These calculated values have been blurred a little, so none is exact

{"compound": "diamond cubic silicon", "system": "Te–Te defect pair (Te_{Si}–Te_{Si})", "method": "approximate HSE06", "binding energy (Te_{Si} (q = 0) + Te_{Si} (q = +1) ⇌ (Te_{Si}–Te_{Si}) (q = +1), positive means attraction) [eV]": 1.39}
{"compound": "wurtzite AlN", "space_group": "P63mc", "system": "Mg on Al's site next to Mg on Al's site", "method": "approximate HSE06", "binding energy (Mg_{Al} (q = 0) + Mg_{Al} (q = 0) ⇌ (Mg_{Al}–Mg_{Al}) (q = 0), positive means attraction) [eV]": 0.48}
{"compound": "AlAs", "space_group": "F-43m", "system": "Hf migration by the interstitial mechanism, zinc-blende, charge +1, unpaired electrons: 3", "method": "approximate HSE06", "remark": "If the spin changes on the way, to 1 unpaired electrons, the barrier in r2SCAN could be as low as 1.39 eV", "E_mig for 3D diffusion [eV]": 2.3}
{"compound": "C", "space_group": "Fd-3m", "system": "Sn on C's site next to interstitial C", "method": "approximate HSE06", "remark": "Sn_C–C_i(-1) may not be converged; Sn_C–C_i(-2) may not be converged", "double acceptor level (−1/−2) below E_c [eV]": 0.04}
{"compound": "zinc-blende ZnSe", "system": "As_{i} diffusion, singly positive", "method": "approximate HSE06", "E_mig for 3D diffusion [eV]": 0.86}
{"compound": "hafnium oxide", "space_group": "Pca21", "system": "La–Sc defect pair (La_{Hf}–Sc_{Hf})", "method": "approximate HSE06", "binding energy (La_{Hf} (q = -1) + Sc_{Hf} (q = -1) ⇌ (La_{Hf}–Sc_{Hf}) (q = -2), positive means attraction) [eV]": 0.15}
{"compound": "hcp titanium", "system": "V_{Ti}-mediated In_{Ti} diffusion", "method": "approximate r2SCAN", "2D migration barrier in the (0 0 1) plane [eV]": 0.67}
{"compound": "hcp ruthenium", "system": "N_{i} diffusion", "method": "approximate r2SCAN", "ΔE_m ([0 0 1] direction) [eV]": 0.52}
{"compound": "4H-silicon carbide", "system": "Cl–C defect pair (Cl_{C}–C_{i})", "method": "approximate HSE06", "remark": "Cl_C–C_i(+1) has rearranged away from the named sites; Cl_C–C_i(0) has rearranged away from the named sites", "donor level (+1/0) above E_v [eV]": 2.6}
{"compound": "hexagonal lanthanum oxide", "system": "Si–Zr defect pair (Si_{La}–Zr_{La})", "method": "approximate HSE06", "remark": "the host may rearrange around Si_La–Zr_La(0); a level of Zr_La(0) may be missing", "binding energy (neutral pair from neutral constituents, positive means attraction) [eV]": 1.14}
{"compound": "m-zirconia", "system": "Ca–Ca defect pair (Ca_{Zr}–Ca_{Zr})", "method": "approximate HSE06", "remark": "the host may rearrange around Ca_Zr–Ca_Zr(0); the host may rearrange around Ca_Zr(0)", "binding energy (neutral pair from neutral constituents, positive means attraction) [eV]": 0.65}
{"compound": "c-boron nitride", "system": "C–S defect pair (C_{B}–S_{N})", "method": "approximate HSE06", "remark": "C_B–S_N(0) can rearrange into a lower defect; C_B–S_N can rearrange into a lower defect", "donor level (+1/0) below E_c [eV]": 1.41}
{"compound": "molybdenite (molybdenum disulfide)", "space_group": "P63/mmc", "system": "F–W defect pair (F_{S}–W_{Mo})", "method": "approximate HSE06", "acceptor level (0/−1) above E_v [eV]": 0.78}
{"compound": "zinc-blende gallium arsenide", "system": "B–Si defect pair (B_{Ga}–Si_{Ga})", "method": "approximate HSE06", "binding energy (p-type limit, E_F = E_v, positive means attraction) [eV]": -0.15}
{"compound": "wurtzite gallium nitride", "system": "Ar_{i} diffusion, net charge 0", "method": "approximate HSE06", "2D migration barrier in the (0 0 1) plane [eV]": 1.56}
{"compound": "HZO", "space_group": "Pc", "system": "N–Y defect pair (N_{O}–Y_{Hf}), ordered mixed crystal", "method": "approximate HSE06", "remark": "N_O–Y_Hf(+1) is lower with its parts further apart", "donor level (+1/0) below E_c [eV]": 3.72}
{"compound": "anatase titanium dioxide", "system": "Pt_{i} diffusion, doubly positive", "method": "approximate HSE06", "E_mig for 3D diffusion [eV]": 1.69}
{"compound": "alpha-Al2O3", "space_group": "R-3c", "system": "Hf on Al's site next to Zr on Al's site", "method": "approximate HSE06", "binding energy (Hf_{Al} (q = 0) + Zr_{Al} (q = -1) ⇌ (Hf_{Al}–Zr_{Al}) (q = -1), positive means attraction) [eV]": 2.15}
{"compound": "monoclinic gallium oxide", "system": "F–In defect pair (F_{O}–In_{Ga})", "method": "approximate HSE06", "binding energy (neutral pair from neutral constituents, positive means attraction) [eV]": -0.36}
{"compound": "zirconium silicate", "space_group": "I41/amd", "system": "Al–N defect pair (Al_{Si}–N_{O})", "method": "approximate HSE06", "binding energy (Al_{Si} (q = -1) + N_{O} (q = -1) ⇌ (Al_{Si}–N_{O}) (q = -2), positive means attraction) [eV]": -0.63}
{"compound": "low quartz (silica)", "system": "Zr dopant on a Si site (Zr_{Si})", "method": "approximate HSE06", "acceptor level (0/−1) above E_v [eV]": 7.49}
{"compound": "alpha-beryllium oxide", "system": "H–H defect pair (H_{i}–H_{i})", "method": "approximate HSE06", "transition level (+2/0) below E_c [eV]": 5.75}
{"compound": "CuAu-I ordered InGaAs2", "space_group": "P-4m2", "system": "vacancy of As next to a vacancy of In, an ordered alloy", "method": "approximate HSE06", "remark": "v_In can rearrange into a lower defect", "binding energy (V_{As} (q = +1) + V_{In} (q = -1) ⇌ (V_{As}–V_{In}) (q = 0), positive means attraction) [eV]": 1.22}
{"compound": "rutile germanium dioxide", "space_group": "P42/mnm", "system": "vacancy–vacancy defect pair (V_{O}–V_{O})", "method": "approximate HSE06", "double donor level (+2/+1) above E_v [eV]": 2.89}